These calculated values have been blurred a little, so none is exact

| Crystal | Space group | System | Theory | Remark | Result |
|---|---|---|---|---|---|
| HfO2 | P21/c | Sn atom at an interstitial site carrying total charge +4, monoclinic | approximate r2SCAN | - | activation energy for migration (within the (-1 0 2) plane) 2.27 eV |
| GaAs | F-43m | Co migration by the interstitial mechanism, zinc-blende, charge +1, unpaired electrons: 2 | approximate r2SCAN | The search reached its limit of time before it had tried every likely hop, so a lower path is likelier than usual | long-range migration barrier (in all three dimensions) 0.25 eV |
| GaSb | - | interstitial In carrying total charge +1, zinc-blende | approximate r2SCAN | - | migration barrier (in all three dimensions) 1.31 eV |
| wurtzite ZnO | - | complex of the S-on-O substitution and the N-on-O substitution at nearest-neighbour separation | approximate HSE06 | N_O–S_O can rearrange into a lower defect | ε(+2/+1) referenced to the valence band edge 0.53 eV |
| quartz-type GeO2 | - | substitutional Al on the Ge site and Y on the Ge sublattice on neighbouring sites | approximate HSE06 | Al_Ge–Y_Ge can rearrange into a lower defect; Y_Ge can rearrange into a lower defect | binding energy of the pair in charge state 0 2.25 eV |
| bixbyite Sc2O3 | - | nearest-neighbor pair of N at an O site and substitutional F on the O sublattice | approximate HSE06 | - | thermodynamic +1/0 level above the valence band 1.68 eV |
| wurtzite AlN | - | Zr on the Al site paired with a N atom at an interstitial site | approximate HSE06 | - | +2/+1 level, VBM-referenced 0.51 eV |
| monoclinic ZrO2 | P21/c | nearest-neighbour pair of Ge occupying one Zr site and Nb at a site normally held by Zr | approximate HSE06 | - | binding energy (positive if they attract) (Ge_Zr(+1) + Nb_Zr(+1) → Ge_Zr–Nb_Zr(+2)) -0.18 eV |
| wurtzite GaN | - | O_N-Sn_Ga complex | approximate HSE06 | - | neutral binding energy 0.83 eV |
| 2H-MoS2 | P63/mmc | F-on-S substitution and O at a site normally held by S on neighbouring sites | approximate HSE06 | - | energy released by the reaction F_S(-1) + O_S(0) → F_S–O_S(-1) 0.68 eV |
| alpha-Al2O3 | R-3c | oxygen vacancy beside chlorine on the oxygen site | approximate HSE06 | - | energy gain upon Cl_O(+1) + v_O(0) → Cl_O–v_O(+1) 0.44 eV |
| 4H-SiC | - | nearest-neighbour configuration of the As-on-Si substitution and one As atom in place of a host Si atom | approximate HSE06 | a level of As_Si–As_Si(0) may be missing | charge-conserving binding energy for As_Si(+1) + As_Si(+1) + 2 e⁻ → As_Si–As_Si(0) -0.05 eV |
| 3C-GaP | - | Cd_Ga-V_P complex | approximate HSE06 | - | (-1/-2) level measured from the valence band maximum 1.35 eV |
| CuAu-I ordered InGaAs2 | - | Be on Ga's site next to Sn on In's site, an ordered alloy | approximate HSE06 | Be_Ga–Sn_In(0) can rearrange into a lower defect | binding energy, neutral complex from neutral partners 0.63 eV |